Approximate values: calculated results with some random noise added.

For the migration barrier in the (0 0 1) plane for Cr migration by the interstitial mechanism in SiC (P63mc, 4H, charge 0) (remark: At the highest saddle the closed shell isn't the lowest electronic state; If the spin changes on the way, to 2 unpaired electrons, the barrier in r2SCAN in the smaller cell could be as low as 3.01 eV; If the spin changes on the way, to 4 unpaired electrons, the barrier in r2SCAN could be as low as 2.60 eV; If the spin changes on the way, to 4 unpaired electrons, the barrier in HSE06 could be as low as 2.50 eV), the approximate HSE06 value is 3.8 eV.
In the approximate HSE06 description of migration of the hafnium interstitial in Si (neutral, unpaired electrons: 2) (remark: If the spin changes on the way, to 0 unpaired electrons, the barrier in HSE06 could be as low as 2.17 eV), the ΔEm for 3D migration is 2.47 eV.
We consider Au migration by the interstitial mechanism in BAs (F-43m, zinc-blende, charge -1), for which the approximate HSE06 migration barrier in the (1 1 -1) plane is about 2.34 eV.
For migration of the calcium interstitial in ordered ferroelectric HfZrO4 (+2 charge state) (remark: r2SCAN's barrier changed by +0.34 eV from the smaller supercell to the larger, so it may not be converged in the cell's size), the barrier to migration in the [1 0 0] direction at the approximate HSE06 level of theory is 2.0 eV.
